Estimates, from a fitted model

For each compound: ML-estimated Debye temperature [kelvin]; ML-estimated formation enthalpy [eV/atom]; ML-estimated atomic volume [Å³]
Mo3As7 (molybdenum arsenide): 411 -0.27 17.06
K-Pr-Ir compound KPr4Ir: 139 -0.28 34.7
CaNi1.87Pt0.1As2: 307 -0.69 16.53
Mn-Co compound Mn3Co: 451 -0.13 12.28
YbRu1.9Co0.1Ge2 (ytterbium ruthenium cobalt germanide): 260 -0.61 17.13
Pt-Rh-In compound Pt0.8Rh2.2In4: 269 -0.53 18.23
BaGdPdCl7 (barium gadolinium palladium chloride): 186 -2.1 25.9
hexagonal Zr5Ge2.6Ru0.4 (P6_3/mcm, hexagonal): 335 -0.9 19.44
Fe-Ni compound Fe0.22Ni0.78: 453 -0.09 11.12
ErPAu: 252 -1.0 19.57
Fe-Sn-Rh compound Fe2SnRh: 309 -0.22 14.31
Dy-Mo-In compound Dy2Mo3In4: 260 -0.25 20.9
LaW2SiC: 342 -0.40 16.75
LiCu3Ru4O12 (lithium copper ruthenium oxide): 516 -1.1 9.93
BaGdCoCuO5: 377 -2.3 12.74
ScFe3.95Os0.05Sb2 (scandium iron osmium antimonide): 293 -0.32 15.74
cubic Ir-Ni-Ga compound IrNi2Ga (Fm-3m, cubic): 302 -0.29 12.35
Ti3Al0.38Ga0.62: 455 -0.31 16.65
AgCrHTaO5: 378 -2.1 10.89
NiC6 (nickel carbide): 785 0.28 8.48
HfFe2Ge2 (hafnium iron germanide): 339 -0.41 14.48
hexagonal Be0.5F0.5 (beryllium fluoride) (P6_3/mmc, hexagonal): 566 -2.4 10.48
Sr3S3IO8: 294 -2.3 16.85
Na3SrBr5 (sodium strontium bromide): 190 -2.1 29.7
HoLiAs2: 275 -1.1 19.31
Ca4RhLa0.6Nd2.4O10: 428 -3.2 14.11
Ta0.93Zr0.07: 258 -0.03 18.45
hexagonal Ti3ZnCN (P6_3/mmc, hexagonal): 631 -1.1 12.16
YVAsO: 345 -2.1 15.78
Fe0.1Mn0.9NbGe: 421 -0.42 14.90
NiSO: 433 -0.9 13.03
Ag2CdBr4: 112 -0.76 28.4